# Values estimated by a neural network for materials that may not exist (not first-principles results)

1. RbBiSnS3 (P2_1/m): ML-r2SCAN+rVV10 (remark: without LO-TO splitting) highest zone-center phonon frequency 285 cm⁻¹
2. Sr3Zr6Co4O18 (P2_1/m): ML-r2SCAN+U (remark: without LO-TO splitting) highest zone-center phonon frequency 743 cm⁻¹
3. Nd2NiMnO6 (P2_1/c): ML-r2SCAN+U (remark: without LO-TO splitting) highest zone-center phonon frequency 643 cm⁻¹
4. Cu2AuAsSe4 (I-42m): ML-DFT-r2SCAN (remark: without LO-TO splitting) highest zone-center phonon frequency 227 cm⁻¹
5. SrMnO3 (P6_3cm): ML-r2SCAN+U (remark: without LO-TO splitting) highest zone-center phonon frequency 713 cm⁻¹
6. MgGa2Se2S2 (P1): ML-DFT-r2SCAN (remark: without LO-TO splitting) highest zone-center phonon frequency 366 cm⁻¹
7. Lu2BInO6 (P2_1/c): ML-DFT-r2SCAN (remark: without LO-TO splitting) highest zone-center phonon frequency 942 cm⁻¹
8. ZnTeSeO5 (Cc): ML-DFT-r2SCAN (remark: without LO-TO splitting) highest zone-center phonon frequency 838 cm⁻¹